ML estimates for known or invented materials (not first-principles results).

cubic Ba$_{2}$AuCuZn$_{6}$ (Fm-3m) by ML-r2SCAN meta-GGA → Fermi velocity v$_{F}$ (rms) 4.56 ×10⁵ m/s
tetragonal SrScPt$_{2}$Au (I-4m2) by ML-r2SCAN meta-GGA → Fermi velocity v$_{F}$ (rms) 5.13 ×10⁵ m/s
tetragonal La$_{2}$Sr$_{4}$As$_{3}$O$_{2}$ (I4/mmm) by ML-r2SCAN+rVV10 → Fermi velocity v$_{F}$ (rms) 3.74 ×10⁵ m/s
orthorhombic Y$_{3}$AlCd$_{15}$Ag$_{5}$Au$_{3}$ (Pmm2) by ML-r2SCAN meta-GGA → Fermi velocity v$_{F}$ (rms) 6.89 ×10⁵ m/s
Au15In4Zn (P4/mmm) by ML-r2SCAN meta-GGA → Fermi velocity v$_{F}$ (rms) 11.4 ×10⁵ m/s
rhombohedral MgW$_{6}$Se$_{8}$ (R-3) by ML-r2SCAN meta-GGA → Fermi velocity v$_{F}$ (rms) 1.60 ×10⁵ m/s
Ca4Ni3Ge2Bi8IrRh2 (Pmmm) by ML-r2SCAN+rVV10 → Fermi velocity v$_{F}$ (rms) 4.14 ×10⁵ m/s
tetragonal Sc$_{8}$FeCo$_{5}$C$_{2}$N$_{3}$ (P4/nmm) by ML-r2SCAN meta-GGA → Fermi velocity v$_{F}$ (rms) 2.58 ×10⁵ m/s
orthorhombic Ca$_{6}$LaLuCo$_{8}$ (Cmmm) by ML-r2SCAN+rVV10 → Fermi velocity v$_{F}$ (rms) 2.67 ×10⁵ m/s
orthorhombic Ni$_{2}$Ge$_{3}$ (Pnma) by ML-r2SCAN meta-GGA → Fermi velocity v$_{F}$ (rms) 5.58 ×10⁵ m/s
monoclinic Y$_{2}$Pt$_{2}$Bi$_{3}$ (C2/m) by ML-r2SCAN+rVV10 → Fermi velocity v$_{F}$ (rms) 5.21 ×10⁵ m/s
triclinic La$_{2}$IrPdAg (P-1) by ML-r2SCAN meta-GGA → Fermi velocity v$_{F}$ (rms) 3.83 ×10⁵ m/s